Predictions of a model fitted to DFT for real and hypothetical materials (not calculations):

Calculations on Al21O24N5 [P312] with ML-r2SCAN, quasi-harmonic to first order yield a mean linear thermal expansion coefficient at 300 K from r2SCAN of 4 ppm/°C. Calculations on amorphous 85.2Ta2O5-14.8WO3 (mol%) with ML-r2SCAN+rVV10 (remark: a learned potential made the glass) yield a modulus of elasticity in tension of 85 GPa. Calculations on Dy(OH)3 [P63/m] with ML-r2SCAN+rVV10, averaged at 300 K yield a ⟨m_h*⟩ of 1.2 m_0. With ML-r2SCAN+rVV10 with HSE06 band edges, we obtain for P-3m1 SnS2(0001) on R-3m RbErS2(10-11) (remark: 4f levels left out) a hole barrier from the film into the substrate of -1.4 eV. With ML-HSE06+SOC, we obtain for the Ga0.0625In0.9375P/Hg0.6875Zn0.3125S0.75Se0.25 heterojunction on Zn0.75Cd0.25Se(001) (remark: this method failed a lab check) an electron barrier from the first layer into the second layer of -0.8 eV. With ML-hybrid DFT (HSE06), we obtain for a (1 0 -2)-oriented surface of Cs2Co(MnS3)2·4H2O [P21/c] (from the bulk band edges) a VBM depth below vacuum of 5.2 eV. Calculations on Ta at infinite dilution in body-centered cubic Mo with ML-DFT (r2SCAN) yield a solution enthalpy referenced to the pure solute element of -0.7 eV. With ML-DFT (r2SCAN), we obtain for Si and Pb on each other's sites in SrPbSiO4 [P212121] (charge: 0) a formation energy of a close antisite pair of 4.5 eV. With ML-DFT (r2SCAN), we obtain for Pa2ThO6 [P-3m1] (remark: without LO-TO splitting) an ω_max(Γ) of 551 1/cm. Calculations on Ge dissolved in Cu at 550 K with ML-DFT (r2SCAN) yield a ΔG_seg (bulk → GB) of -0.4 eV. With ML-r2SCAN+rVV10 with HSE06 band edges, we obtain for the PdCoO2(01-12)/Nd2O2Te(102) interface (remark: this method failed a lab check; 4f levels left out) an n-type Schottky barrier height of 1.8 eV. With ML-DFT (r2SCAN), we obtain for the largely disordered Hf3Pd/HfO2 interface, with 7 O/nm² at the interface (remark: a learned potential made the glass; this method failed a lab check) an eWF of 3.5 eV. Calculations on InSrSi [Imma] with ML-DFT (r2SCAN) yield an E_f of -0.4 eV/atom. Calculations on Y at infinite dilution in alpha-W with ML-DFT (r2SCAN) yield a solution enthalpy referenced to the pure solute element of 2.5 eV. With ML-HSE06+SOC, we obtain for the In0.25Al0.5625Ga0.1875As/Ga0.25Al0.75As heterojunction on GaAs(110) (remark: this method failed a lab check) an electron barrier from the first layer into the second layer of 0.0 eV. With ML-DFT (r2SCAN), we obtain for Al4NiLa [Pmma] an E_f of -0.5 eV/atom.